Surrogate-model predictions

film of cubic PbTiO$_3$ (100) on tetragonal La$_2$O$_2$Te (102) by ML-r2SCAN+rVV10 => work of separation (WoS) 1.61 J m⁻²